Estimates, from a fitted model

For each compound: ML-estimated band gap energy [electron-volts]; ML-estimated Debye temperature [K]; ML-estimated melting point [K]
Te$_{1.4}$WSe$_{0.6}$: 0.86, 180, 1490
Te$_{20}$AsH$_{20}$S$_{12}$O$_4$F$_6$: 1.98, 180, 504
In$_2$K$_2$SiS$_6$ (Cc, monoclinic): 3.26, 220, 1095
KZnCr3Sb6S15: 1.18, 250, 1022
Na2Nb4Se4S19: 1.67, 230, 853
Bi$_3$BTe$_{0.92}$W$_{0.08}$O$_9$: 2.78, 280, 1175
nickel copper oxide Ni$_{0.99}$Cu$_{0.01}$O: 3.72, 590, 2186
lithium iridium tin oxide Li$_2$Ir$_{0.9}$Sn$_{0.1}$O$_3$ (C2/m, monoclinic): 0.39, 420, 1307